Surrogate-model predictions

We ran ML-estimated HSE06 on F on C's site next to O on C's site in 3C-SiC in F-43m and found that its binding energy (positive if they attract) (Fermi level at the conduction band's bottom) is 1.24 eV.
We ran ML-HSE06 on a complex of Mg in place of one Ga atom and a F_i interstitial in β-Ga2O3 and found that its charge-conserving binding energy for Mg_Ga(-1) + F_i(-1) → Mg_Ga–F_i(-2) is -0.02 eV.
When a vanadium interstitial adjacent to an arsenic-for-nitrogen substitution in hexagonal gallium mononitride is calculated with surrogate hybrid DFT (HSE06), the pair binding energy (positive = bound) for (As<sub>N</sub>–vanadium<sub>i</sub>) (q = +3) formed from As<sub>N</sub> (q = 0) + vanadium<sub>i</sub> (q = +3) is 0.46 eV.
When Na at an interstitial site in the first coordination shell of the C_i defect in bixbyite In2O3 in Ia-3 is calculated with ML-estimated HSE06, the binding energy of the +3 complex is -0.41 eV.
When Mo replacing a Zn atom next to a Co interstitial in sphalerite (ZnS) is calculated with estimated HSE06, the binding energy, neutral complex from neutral partners is 1.02 eV.
We ran estimated HSE06 on S on the O site beside Be substituting for Al in corundum (Al2O3) and found that its binding energy for Be_Al(-1) + S_O(0) → Be_Al–S_O(-1) is 0.65 eV.
When the Be-on-Zr substitution with Cl at a site normally held by O as its nearest neighbour in monoclinic ZrO2 is calculated with ML-estimated HSE06, the binding energy (positive if they attract) (Be_Zr(0) + Cl_O(+1) → Be_Zr–Cl_O(+1)) is 2.09 eV.
When an Y_Zn substitution beside F in place of one O atom in InGaZnO4 in P2/m (an ordered alloy) is calculated with estimated HSE06, the binding energy (positive if they attract) (Fermi level at the valence band's top) is -0.27 eV.
We ran estimated HSE06 on tin replacing a hafnium atom next to interstitial hydrogen in m-HfO2 and found that its neutral binding energy is 1.13 eV.
We ran estimated HSE06 on Al on Si's site next to interstitial Mn in c-Si and found that its binding energy (positive if they attract) (Fermi level at the conduction band's bottom) is 0.55 eV.
We ran estimated HSE06 on a complex of one H atom in an interstitial position and one P atom in place of a host Al atom at nearest-neighbour separation in wurtzite AlN and found that its energy lowering upon pairing, P_Al(+2) + H_i(-1) → P_Al–H_i(+1) is 1.97 eV.
We ran ML-predicted HSE06 on the C_Si-Mg_Si pair in beta-Si3N4 and found that its binding energy in the neutral charge state is 1.6 eV.
We ran ML-HSE06 on Ag on In's site next to interstitial Na in zinc-blende InP in F-43m and found that its binding energy with the Fermi level at the valence band's top is 0.28 eV.
We ran estimated HSE06 on a complex of Al occupying one Ga site and a single Li interstitial at nearest-neighbour separation in zinc-blende GaAs and found that its binding energy (positive if they attract) (Fermi level at mid-gap) is -0.06 eV.
We ran ML-estimated HSE06 on a complex of Cl in place of one O atom and Sb in place of one Zn atom in wurtzite ZnO and found that its equilibrium binding energy at the valence band's top is -1.69 eV.
When the As_Mo-W_Mo complex in molybdenite (MoS2) in P63/mmc is calculated with ML-HSE06, the binding energy for E_F pinned at the conduction band's bottom is -0.09 eV.
When a single Sr atom replacing Hf as a nearest neighbour of the Hf monovacancy in HfZrO4 in Pc (an ordered alloy) is calculated with ML-estimated HSE06, the energy lowering upon pairing, Sr_Hf(-2) + v_Hf(-2) → Sr_Hf–v_Hf(-4) is 0.46 eV.
When the 1NN complex of one H atom in an interstitial position with interstitial Ni in diamond is calculated with estimated HSE06, the pair binding energy (H_i(0) + Ni_i(+1) → H_i–Ni_i(+1)) is 1.19 eV.
We ran ML-predicted HSE06 on Fe substituting for Y and the Cu_Y substitutional defect side by side in bixbyite Y2O3 and found that its pair binding energy for a Fermi level at the conduction band's bottom is -0.46 eV.
When F at an O site next to a Ta atom occupying a Sc site in bixbyite Sc2O3 is calculated with surrogate HSE06, the pair binding energy (F_O(+1) + Ta_Sc(0) → F_O–Ta_Sc(+1)) is 0.2 eV.
When the Fe_Si substitutional defect directly beside one Si atom in place of a host Hf atom in hafnon, HfSiO4 is calculated with ML-predicted HSE06, the complex binding energy for total charge 0 is 0.85 eV.
When a single N interstitial and Co at an interstitial site on neighbouring sites in rutile TiO2 is calculated with estimated HSE06, the charge-conserving binding energy for Co_i(+3) + N_i(+2) → Co_i–N_i(+5) is -0.04 eV.
We ran surrogate HSE06 on the F_i-Mn_i pair in rutile SnO2 and found that its energy gain upon F_i(-1) + Mn_i(+1) → F_i–Mn_i(0) is 0.88 eV.
We ran surrogate HSE06 on Sb substituting for Si next to an extra, interstitial Mn atom in zinc-blende SiGe (an ordered alloy) and found that its binding energy with pair and constituents neutral is 0.26 eV.